compound, functional, remark, threshold shift [V]
"SiO2/HfO2 (amorphous, oxide dipole layer with Ho/Pm = 75/25)", ML-r²SCAN, a learned potential made the glass; this method failed a lab check; the HfO2 is largely crystalline, -0.395
"SiO2/HfO2 (amorphous, oxide dipole layer with Ca/Na = 50/50)", ML-r²SCAN, a learned potential made the glass; this method failed a lab check; the HfO2 is largely crystalline, -1.264
"SiO2/HfO2 (amorphous, oxide dipole layer with Zr/Dy = 75/25)", ML-r²SCAN, a learned potential made the glass; this method failed a lab check; the HfO2 is largely crystalline, -0.156
"SiO2/HfO2 (amorphous, oxide dipole layer with Al/Mo = 75/25)", ML-r²SCAN, a learned potential made the glass; this method failed a lab check; the HfO2 is largely crystalline, 0.130
amorphous SiO2/HfO2 gate stack with TeO_x dipole layer, ML-r²SCAN, a learned potential made the glass; this method failed a lab check; the HfO2 is largely crystalline, -0.913
"SiO2/HfO2 (amorphous, oxide dipole layer with Mg/W = 50/50)", ML-r²SCAN, a learned potential made the glass; this method failed a lab check; the HfO2 is largely crystalline, -0.200
"SiO2/HfO2 (amorphous, oxide dipole layer with Lu/In = 75/25)", ML-r²SCAN, a learned potential made the glass; this method failed a lab check; the HfO2 is largely crystalline, -0.193
amorphous SiO2/HfO2 with an oxide layer of 75% Ta and 25% Sc, ML-r²SCAN, a learned potential made the glass; this method failed a lab check; the HfO2 is largely crystalline, -0.119